Estimated by a model fitted to DFT

ML-HSE06 gives Li_In–V_In pair in charge state -5 in In2O3 (bixbyite) a migration barrier of 1.52 eV.
surrogate r2SCAN gives C migration by the interstitial mechanism in Sc2O3 (Ia-3) (bixbyite, charge +2) a migration energy of 1.67 eV.
ML-predicted HSE06 predicts that a Be_Si substitution paired with a N_i interstitial in 3C-SiC has a charge-conserving binding energy for Be_Si(-1) + N_i(+1) → Be_Si–N_i(0) of 2.76 eV.
estimated HSE06 gives mobile interstitial Hf [+1] in wurtzite BeO a migration energy of 2.04 eV.
ML-HSE06 predicts that the W_Mo-Co_i complex in molybdenite (MoS2) (P63/mmc) has a binding energy (positive if they attract) (Fermi level at the conduction band's bottom) of -0.07 eV.
estimated HSE06 predicts that interstitial O and one Fe atom in place of a host Hf atom side by side in m-HfO2 (remark: shallow levels aren't counted) has a location of ε(+2/+1) above the valence band edge of 0.59 eV.
surrogate r2SCAN gives the N interstitial, q = +1 in zircon, ZrSiO4 a migration barrier of 1.92 eV.
ML-HSE06 predicts that substitutional Al on the Hf site immediately neighbouring substitutional B on the Zr site in HfZrO4 (Pc) (an ordered alloy) (remark: shallow levels aren't counted) has a transition level above valence band (0/-2) of 1.51 eV.